Surrogate-model predictions

I4/mmm XeF₂(101)/I4/mmm BaO₂(001) | surrogate r2SCAN+rVV10 | separation work: 0.41 J/m²
Fm-3m Au(111)/Fm-3m Li₂O(111) | surrogate r2SCAN+rVV10 (remark: this method failed a lab check: work of separation) | separation work: 0.61 J/m²
Cmcm Fe₃Al₂Si₄(010)/Fm-3m PbS(110) | surrogate r2SCAN+rVV10 (remark: this method failed a lab check: work of separation) | separation work: 1.53 J/m²
P4/nmm InBi(001)/P4/mmm MnAl(001) | surrogate r2SCAN+rVV10 | separation work: 1.57 J/m²